Surrogate-model predictions

We ran ML-predicted r²SCAN+rVV10 on Ca (111) bonded to MoC (10−10) (remark: this method has passed no lab check, and failed one on pairs that react) and found that its work of separation is 3.03 J/m². When W (110) bonded to Sn-terminated SrSnO3 (010) is calculated with ML-predicted r²SCAN+rVV10 (remark: this method failed a lab check: a work of adhesion's change between two substrates), the work of separation is 3.22 J/m². We ran ML-predicted r²SCAN+rVV10 on P4/nmm CuMnAs(001) on Fm-3m Ac(100) and found that its work of separation is 2.46 J/m². When a LuRh2 (100) (Fd-3m)/SnO (001) (P4/nmm) junction is calculated with ML-predicted r²SCAN+rVV10 (remark: this method failed a lab check: work of separation), the work of separation is 1.95 J/m². We ran ML-predicted r²SCAN+rVV10 on a HfIr3 (100) (Pm-3m)/Pt (111) (Fm-3m) junction and found that its work of separation is 5.59 J/m². When a Mg2Ge (110) (Fm-3m)/C (111) (Fd-3m) junction is calculated with ML-predicted r²SCAN+rVV10, the work of separation is 3.01 J/m². When a CuAu3 (110) (Pm-3m)/Ag2O (110) (Pn-3m) junction is calculated with ML-predicted r²SCAN+rVV10 (remark: this method failed a lab check: work of separation), the work of separation is 2.17 J/m². When I4/mmm WSi2(101) on Fm-3m GeTe(110) is calculated with ML-predicted r²SCAN+rVV10 (remark: this method failed a lab check: work of separation), the work of separation is 1.42 J/m². We ran ML-predicted r²SCAN+rVV10 on a Mg (10-10) (P63/mmc)/CrSb (0001) (P63/mmc) junction and found that its work of separation is 1.62 J/m². When a Rb2TeCl6 (100) (Fm-3m)/WO3 (001) (P4/nmm) junction is calculated with ML-predicted r²SCAN+rVV10, the work of separation is 0.17 J/m². We ran ML-predicted r²SCAN+rVV10 on Fm-3m CaS(100) on Pnnm RuSb2(010) and found that its work of separation is 0.38 J/m². When a NdSe (100) (Fm-3m)/SrHfO3 (010) (Pnma) junction is calculated with ML-predicted r²SCAN+rVV10 (remark: this method failed a lab check: work of separation), the work of separation is 1.67 J/m². We ran ML-predicted r²SCAN+rVV10 on a Pt3Te4 (0001) (R-3m)/LaOCl (001) (P4/nmm) junction (remark: this method failed a lab check: work of separation) and found that its work of separation is 0.23 J/m². When a TaO2 (100) (P42/mnm)/Zn2PN3 (100) (Cmc21) junction is calculated with ML-predicted r²SCAN+rVV10 (remark: this method failed a lab check: work of separation), the work of separation is 0.83 J/m². When Ag (001) bonded to B-terminated MgB2 (10−14) is calculated with ML-predicted r²SCAN+rVV10 (remark: this method has passed no lab check, and failed one on pairs that react), the work of separation is 1.79 J/m². When a Ti3SiC2 (0001) (P63/mmc)/MgO (100) (Fm-3m) junction is calculated with ML-predicted r²SCAN+rVV10 (remark: this method failed a lab check: work of separation), the work of separation is 0.89 J/m². We ran ML-predicted r²SCAN+rVV10 on a PaIr3 (100) (Pm-3m)/V3B2 (100) (P4/mbm) junction and found that its work of separation is 6.86 J/m². When an Ir2Si (001) (Pnma)/TiB (101) (Pnma) junction is calculated with ML-predicted r²SCAN+rVV10, the work of separation is 5.38 J/m². We ran ML-predicted r²SCAN+rVV10 on a VTc (110) (Pm-3m)/TiC (100) (Fm-3m) junction and found that its work of separation is 4.05 J/m². We ran ML-predicted r²SCAN+rVV10 on Pm-3m LuPd(100) on Fm-3m NbN(100) and found that its work of separation is 2.69 J/m². We ran ML-predicted r²SCAN+rVV10 on a Cu3Al (100) (Pmmn)/4H SiC (10-10) junction (remark: this method failed a lab check: work of separation) and found that its work of separation is 2.76 J/m². We ran ML-predicted r²SCAN+rVV10 on a Cu6Sn5 (100) (C2/c)/Ca (100) (Fm-3m) junction and found that its work of separation is 1.85 J/m². We ran ML-predicted r²SCAN+rVV10 on I41md TaAs(001) on Fm-3m KI(100) (remark: this method failed a lab check: work of separation) and found that its work of separation is 0.04 J/m². We ran ML-predicted r²SCAN+rVV10 on Fm-3m Rh2P(111) on P63/mmc Co(10-11) and found that its work of separation is 2.93 J/m². When a Cs2TeBr6 (100) (Fm-3m)/WO3 (001) (P4/nmm) junction is calculated with ML-predicted r²SCAN+rVV10, the work of separation is 0.2 J/m². When a HfSi (001) (Pnma)/Al (100) (Fm-3m) junction is calculated with ML-predicted r²SCAN+rVV10, the work of separation is 2.23 J/m². We ran ML-predicted r²SCAN+rVV10 on P63/mmc V2GaC(0001) on R-3m CdCl2(0001) (remark: this method failed a lab check: work of separation) and found that its work of separation is 1.51 J/m². We ran ML-predicted r²SCAN+rVV10 on a LaZn (110) (Pm-3m)/NiSi (111) (Pnma) junction and found that its work of separation is 2.95 J/m². We ran ML-predicted r²SCAN+rVV10 on a Ba2BiSbO6 (11-20) (R-3)/SrHfO3 (001) (Pnma) junction and found that its work of separation is 2.61 J/m². We ran ML-predicted r²SCAN+rVV10 on R-3 BaSnF6(01-12) on I41/a CaZnF4(001) and found that its work of separation is 0.78 J/m². When a PtTe2 (0001) (P-3m1)/RbSmS2 (11-20) (R-3m) junction is calculated with ML-predicted r²SCAN+rVV10 (remark: this method failed a lab check: work of separation), the work of separation is 0.39 J/m². We ran ML-predicted r²SCAN+rVV10 on a NdPt2 (110) (Fd-3m)/MgTe (11-20) (P63mc) junction (remark: this method failed a lab check: work of separation) and found that its work of separation is 1.37 J/m².